Estimates for ideal, clean interfaces

[ML-estimated r²SCAN+rVV10] R-3m KLaTe2(0001) on Fm-3m Mg2Sn(111): separation work = 0.5 J/m^2
[ML-estimated r²SCAN+rVV10] Ir(111) on TiSi-ended Ti5Si3(10−11) (Mn5Si3 structure) (remark: this method has passed no lab check, and failed one on pairs that react): ideal work of separation (W_sep) = 5.2 J/m^2
[ML-estimated r²SCAN+rVV10] film of cubic Ca3SnO(110) on cubic BeS(110): separation work = 0.6 J/m^2
[ML-estimated r²SCAN+rVV10] P21212 As2SO6(001) on Pna21 BeSiN2(100): separation work = 1.2 J/m^2
[ML-estimated r²SCAN+rVV10] film of monoclinic NbSe3(001) on cubic Rb2PtCl6(100) (remark: this method failed a lab check: work of separation): separation work = 0.2 J/m^2
[ML-estimated r²SCAN+rVV10] film of cubic LaPb3(111) on hexagonal ScAl3C3(0001) (remark: this method failed a lab check: work of separation): separation work = 1.6 J/m^2
[ML-estimated r²SCAN+rVV10] HfN(110) with a Be(0001) overlayer (remark: this method has passed no lab check, and failed one on pairs that react): ideal work of separation (W_sep) = 2.9 J/m^2
[ML-estimated r²SCAN+rVV10] film of rhombohedral Fe2O3(10-11) on orthorhombic Ca2Sn(100): separation work = 2.6 J/m^2
[ML-estimated r²SCAN+rVV10] film of hexagonal Si3N4(0001) on cubic ZnS(111)B: separation work = 1.9 J/m^2
[ML-estimated r²SCAN+rVV10] P63mc MoN(10-10) on P63/mmc CuScO2(11-20) (remark: this method failed a lab check: work of separation): separation work = 1.6 J/m^2
[ML-estimated r²SCAN+rVV10] film of rhombohedral Sb2Te2Se(0001) on orthorhombic SrCaSi(001): separation work = 0.8 J/m^2
[ML-estimated r²SCAN+rVV10] film of cubic HfRu(110) on tetragonal BaSrTi2O6(100) [perovskite (110)] (remark: this method failed a lab check: work of separation): separation work = 2.4 J/m^2
[ML-estimated r²SCAN+rVV10] film of cubic LaRu2(100) on orthorhombic perovskite YScO3(100) (remark: this method failed a lab check: work of separation): separation work = 1.7 J/m^2
[ML-estimated r²SCAN+rVV10] film of cubic GaSb(100) on B2 TlCl(100): separation work = 0.3 J/m^2
[ML-estimated r²SCAN+rVV10] P4132 Nb3Al2C(110) on I4/mmm Pt2Si(101): separation work = 3.5 J/m^2
[ML-estimated r²SCAN+rVV10] Fd-3m ZnAl2S4(100) on Fm-3m KCl(100): separation work = 0.2 J/m^2